Properties predicted by machine learning for possibly hypothetical materials

an ML model of a dielectric-dependent hybrid+SOC run on β-Ga2O3/β-(Al0.125Ga0.875)2O3 on a (001) β-Al1.25Ga0.75O3 substrate (remark: this method failed a lab check) finished: valence band step from β-Al0.25Ga1.75O3 to β-Ga2O3 = 0.00 eV
ML-r2SCAN+rVV10 with HSE06 band edges run on Sr2SnS4(010) on a tetragonal GeO2(110) substrate finished: valence band step from GeO2 to Sr2SnS4 = 2.59 eV
ML-r2SCAN+rVV10 run on monoclinic C10H5BrCl2N2 (space group P21) finished: conduction-band effective mass = 5.9 m₀
ML-r2SCAN run on Ba3SrMg6Cu2Pt3Rh (space group P3m1) finished: ΔE_f = -0.46 eV per atom
ML-r2SCAN run on TaRu on AlSb(110) finished: interface energy = 0.26 J/m2
ML-r2SCAN run on tetragonal HfTa3Mn5Nb (space group P4/mmm) (remark: without LO-TO splitting) finished: highest Γ-point phonon frequency = 334 cm^-1
ML-r2SCAN run on rhombohedral Li8Cd3 (space group R-3m) finished: intrinsic resistivity at 300 K = 14.0 micro-ohm cm
ML-HSE06+SOC run on GaAs/GaP on a (001) GaAs substrate (remark: this method failed a lab check) finished: valence band step from GaP to GaAs = 0.28 eV
ML-r2SCAN+rVV10 with HSE06 band edges run on Cmcm YSi(111) on Fm-3m KI(110) (remark: this method failed a lab check) finished: Schottky barrier height for electrons = 1.43 eV
ML-r2SCAN+rVV10 run on Sn(101)/monoclinic MoO2(010) interface (remark: this method failed a lab check) finished: work of interfacial separation = 0.88 J/m2
ML-HSE06 run on B2 SrS, (111)-oriented surface, from the bulk band edges finished: E_vac − E_VBM = 4.31 eV
ML-r2SCAN+U run on monoclinic CoCr(PO4)2 (space group P21/m) finished: m_h* = 5.6 m₀
an ML model of a learned potential run on melt-quenched amorphous 75.5CaO-18.1SiO2-6.4Ta2O5 (mol%) finished: density = 4.06 g/cm³
ML-r2SCAN run on HfSi2 (space group Cmcm), (221) surface finished: specific surface energy = 1.58 J/m2
ML-r2SCAN run on orthorhombic CaTa2O6 (space group Pbcn), (111)-oriented surface finished: specific surface energy = 1.09 J/m2
ML-r2SCAN run on monoclinic Ba3CuZn2 (space group C2/m), (10-1)-oriented surface finished: electron work function = 2.35 eV
ML-r2SCAN run on trigonal BeSO4 (space group P3121) finished: electronic part of the relative permittivity at the r²SCAN level = 2.45
ML-r2SCAN+rVV10 run on film of RuAl(110) on MgTiO3(10−14) (remark: this method failed a lab check) finished: work of separation (WoS) = 1.26 J/m2
an ML model of a learned potential run on melt-quenched amorphous As81S19 finished: density = 4.15 g/cm³
ML-r2SCAN+rVV10 with HSE06 band edges run on Pb(001) on Sr-ended SrZrO3(010) (orthorhombic perovskite structure) finished: Schottky barrier height for electrons = 2.22 eV
ML-GW (G0W0 from r2SCAN) run on rhombohedral Ca3LaSb3 (space group R3c) finished: predicted band gap = 1.25 eV
ML-r2SCAN run on BaLaZnPO6 (space group P1) finished: high-frequency dielectric constant = 3.83
ML-r2SCAN run on amorphous SiO2/HfO2 with a mixed-oxide dipole layer (50% Li, 50% Gd) (remark: a learned potential made the glass; this method failed a lab check; the HfO2 is largely crystalline) finished: ΔVt = -0.698 V
ML-r2SCAN+rVV10 with HSE06 band edges run on W(110) on PbO(001) (litharge structure) finished: Schottky barrier height for electrons = 0.64 eV